the GaN/a-Ho0.9Be0.1O1.45 interface was studied in ML-r2SCAN with hybrid band edges (remark: a learned potential made the glass; this method failed a lab check; 4f levels left out), where its conduction band discontinuity (Ho0.9Be0.1O1.45 minus GaN) equals 1.39 eV.

Within ML-r2SCAN with hybrid band edges, the Si/a-Ga0.6Zn0.4O1.3 interface (remark: a learned potential made the glass; this method failed a lab check) is found to have a conduction band discontinuity (Ga0.6Zn0.4O1.3 minus Si) of -0.67 eV.

the 4H-SiC/a-Ti0.9Ge0.1O2 interface was studied in ML-r2SCAN with hybrid band edges (remark: a learned potential made the glass; this method failed a lab check), where its conduction band discontinuity (Ti0.9Ge0.1O2 minus 4H-SiC) equals -0.23 eV.

Within ML-r2SCAN with hybrid band edges, the Ga2AsSb/a-AlHoO3 interface (remark: a learned potential made the glass; this method failed a lab check; 4f levels left out) is found to have a conduction band discontinuity (AlHoO3 minus Ga2AsSb) of 2.58 eV.

the Ga2AsP/a-AlLuO3 interface was studied in ML-r2SCAN with hybrid band edges (remark: a learned potential made the glass; this method failed a lab check), where its conduction band discontinuity (AlLuO3 minus Ga2AsP) equals 1.76 eV.

the 1L-WS2/a-Ta0.7Sr0.3O2.05 interface was studied in ML-r2SCAN with hybrid band edges (remark: a learned potential made the glass; this method failed a lab check), where its conduction band discontinuity (Ta0.7Sr0.3O2.05 minus WS2) equals 1.70 eV.

the 1L-MoTe2/a-La0.9Hf0.1O1.13N0.28 interface was studied in ML-r2SCAN with hybrid band edges (remark: a learned potential made the glass; this method failed a lab check), where its conduction band discontinuity (La0.9Hf0.1O1.13N0.28 minus MoTe2) equals 2.46 eV.

the Si/a-Si0.7Lu0.3O1.85 interface was studied in ML-r2SCAN with hybrid band edges (remark: a learned potential made the glass; this method failed a lab check), where its conduction band discontinuity (Si0.7Lu0.3O1.85 minus Si) equals 2.34 eV.

Within ML-r2SCAN with hybrid band edges, amorphous Ca0.7Zr0.3O1.3 on monolayer WSe2 (remark: a learned potential made the glass; this method failed a lab check) is found to have a conduction band discontinuity (Ca0.7Zr0.3O1.3 minus WSe2) of 2.72 eV.

Within ML-r2SCAN with hybrid band edges, the 1L-WSe2/a-Er0.7Pr0.3O1.5 interface (remark: a learned potential made the glass; this method failed a lab check; 4f levels left out) is found to have a conduction band discontinuity (Er0.7Pr0.3O1.5 minus WSe2) of 2.74 eV.

amorphous Al0.8Sc0.2O1.5 on monolayer MoTe2 was studied in ML-r2SCAN with hybrid band edges (remark: a learned potential made the glass; this method failed a lab check), where its conduction band discontinuity (Al0.8Sc0.2O1.5 minus MoTe2) equals 1.80 eV.

amorphous Ta0.8Si0.2O2.06N0.23 on InP was studied in ML-r2SCAN with hybrid band edges (remark: a learned potential made the glass; this method failed a lab check), where its conduction band discontinuity (Ta0.8Si0.2O2.06N0.23 minus InP) equals 1.82 eV.

Within ML-r2SCAN with hybrid band edges, the Si/a-Al0.5Hf0.5O0.39N0.91 interface (remark: a learned potential made the glass; this method failed a lab check) is found to have a conduction band discontinuity (Al0.5Hf0.5O0.39N0.91 minus Si) of 0.74 eV.

Within ML-r2SCAN with hybrid band edges, the Si/a-Y0.8Nb0.2O1.7 interface (remark: a learned potential made the glass; this method failed a lab check) is found to have a conduction band discontinuity (Y0.8Nb0.2O1.7 minus Si) of 1.25 eV.

Within ML-r2SCAN with hybrid band edges, the GaAs/a-Sc0.5Ti0.5O1.07N0.46 interface (remark: a learned potential made the glass; this method failed a lab check) is found to have a conduction band discontinuity (Sc0.5Ti0.5O1.07N0.46 minus GaAs) of 0.67 eV.

the Si/a-Si0.9Al0.1O1.95 interface was studied in ML-r2SCAN with hybrid band edges (remark: a learned potential made the glass; this method failed a lab check), where its conduction band discontinuity (Si0.9Al0.1O1.95 minus Si) equals 3.01 eV.

amorphous P2Zr2O9 on GaN was studied in ML-r2SCAN with hybrid band edges (remark: a learned potential made the glass; this method failed a lab check), where its conduction band discontinuity (P2Zr2O9 minus GaN) equals 2.83 eV.

Within ML-r2SCAN with hybrid band edges, the GaN/a-Mg2Nb2O7 interface (remark: a learned potential made the glass; this method failed a lab check) is found to have a conduction band discontinuity (Mg2Nb2O7 minus GaN) of 1.11 eV.

Within ML-r2SCAN with hybrid band edges, the InP/a-Ti0.9Ba0.1O1.9 interface (remark: a learned potential made the glass; this method failed a lab check) is found to have a conduction band discontinuity (Ti0.9Ba0.1O1.9 minus InP) of 1.42 eV.

the InGaAs2/a-Hf2Ta2O9 interface was studied in ML-r2SCAN with hybrid band edges (remark: a learned potential made the glass; this method failed a lab check), where its conduction band discontinuity (Hf2Ta2O9 minus InGaAs2) equals 2.39 eV.

Within ML-r2SCAN with hybrid band edges, the 1L-MoS2/a-SiTiO4 interface (remark: a learned potential made the glass; this method failed a lab check) is found to have a conduction band discontinuity (SiTiO4 minus MoS2) of 1.19 eV.

amorphous Y0.6Ti0.4O1.7 on GaN was studied in ML-r2SCAN with hybrid band edges (remark: a learned potential made the glass; this method failed a lab check), where its conduction band discontinuity (Y0.6Ti0.4O1.7 minus GaN) equals 1.19 eV.

the GaN/a-Mg0.7Ti0.3O1.3 interface was studied in ML-r2SCAN with hybrid band edges (remark: a learned potential made the glass; this method failed a lab check), where its conduction band discontinuity (Mg0.7Ti0.3O1.3 minus GaN) equals 1.23 eV.

Within ML-r2SCAN with hybrid band edges, the GaN/a-B0.7Si0.3ON0.43 interface (remark: a learned potential made the glass; this method failed a lab check) is found to have a conduction band discontinuity (B0.7Si0.3O1N0.43 minus GaN) of 4.13 eV.